ML-r2SCAN+rVV10 with HSE06 band edges gives the α-silicon nitride-type silicon nitride (10−10)/Pt3Sn (111) interface a barrier height Φ_Bn of 4.5 eV.
ML-r2SCAN+rVV10 with HSE06 band edges gives the Sr-terminated strontium stannate (010)/titanium nitride (001) interface a barrier height Φ_Bn of -0.4 eV.